# Surrogate-model predictions for known or invented materials (not calculations)

Mg2FeSbO6 [R3]; ML-r²SCAN (remark: without LO-TO splitting); maximum zone-center phonon frequency (no LO-TO splitting): 705 cm-1
MgBeCdHgS4 [C2/c]; ML-HSE06 with spin-orbit coupling where it matters, over all directions; electron effective mass: 0.269 m_0
iridium(111)/monolayer zirconium nitride chloride; ML-r²SCAN+rVV10; unrelaxed work of adhesion: 0.38 J/m^2
orthorhombic lanthanum magnesium zinc telluride La₂MgZnTe₅ [Cmc2₁], Ga at the Mg position; ML-r²SCAN+rVV10 with HSE06 band edges (remark: further charges may be stable); (0/-) level relative to the valence band maximum: 0.99 eV